SnF3(100) [Fm-3m]/ZnSnF6(01-12) [R-3], lattice match 2
functional: ML-r2SCAN+rVV10
interfacial dipole energy: -0.7 eV

HfSe3(001) [P2_1/m]/Cu2ZnSiTe4(103) [I-42m]
functional: ML-r2SCAN+rVV10
interfacial dipole energy: 0.1 eV

R3m BaTiO3(11-20) on P-3m1 CaZn2P2(10-11)
functional: ML-r2SCAN+rVV10
interfacial dipole energy: -0.7 eV

Cu2ZnGeS4(001) [I-42m]/AgAlTe2(103) [I-42d]
functional: ML-r2SCAN+rVV10
interfacial dipole energy: -0.1 eV

Pm-3m VIr3(110) on I4/mcm BaTe2(101)
functional: ML-r2SCAN+rVV10
interfacial dipole energy: 0.4 eV

Im-3m Ta(110) on R-3m KPrS2(10-14)
functional: ML-r2SCAN+rVV10
interfacial dipole energy: 2.5 eV

W2C(101) [Pbcn]/SnO(001) [P4/nmm]
functional: ML-r2SCAN+rVV10
interfacial dipole energy: 0.4 eV

BeTe(110) [F-43m]/ZnAs(100) [Pbca]
functional: ML-r2SCAN+rVV10
interfacial dipole energy: -0.1 eV

TiRu(110) [Pm-3m]/AlGaAs2(112) [P-4m2] [zincblende (110)]
functional: ML-r2SCAN+rVV10
interfacial dipole energy: 0.2 eV

Pbca PdSe2(001) on Cmc21 Ag5SbS4(010)
functional: ML-r2SCAN+rVV10
interfacial dipole energy: -0.3 eV

RhF3(01-12) [R-3c]/CdTe(111)B [F-43m]
functional: ML-r2SCAN+rVV10
interfacial dipole energy: 2.3 eV

P63/mmc Tl(0001) on Pm-3m SrTiO3(110)
functional: ML-r2SCAN+rVV10
interfacial dipole energy: -0.4 eV

Zn(0001) [P6_3/mmc]/MoSe2(0001) [P6_3/mmc]
functional: ML-r2SCAN+rVV10
interfacial dipole energy: -0.1 eV

NaErS2(0001) [R-3m]/CdZnTe2(100) [P-4m2] [zincblende (110)]
functional: ML-r2SCAN+rVV10
interfacial dipole energy: -1.0 eV

TmOI(001) [P4/nmm]/BaSnO3(110) [Pm-3m]
functional: ML-r2SCAN+rVV10
interfacial dipole energy: -0.3 eV

InGaAs2(100) [P-4m2] [zincblende (110)]/PbSe(110) [Fm-3m]
functional: ML-r2SCAN+rVV10
interfacial dipole energy: 0.6 eV